{"compound": "β-Al0.25In0.25Ga1.5O3/β-Al1.25In0.5Ga0.25O3 heterojunction, (−201) orientation, at the in-plane lattice constant of β-Al0.5Ga1.5O3", "method": "an ML model of a dielectric-dependent hybrid with spin–orbit coupling", "remark": "this method failed a lab check", "conduction band lineup (second layer measured from the first layer) [eV]": 0.5}